Estimated by a model fitted to DFT

At the surrogate HSE06 level, the Cr-O pair (Cr_C–Oᵢ) in 3C-silicon carbide (#216) (remark: shallow levels aren't counted) shows a transition level above valence band (+2/+1) of 1.13 eV.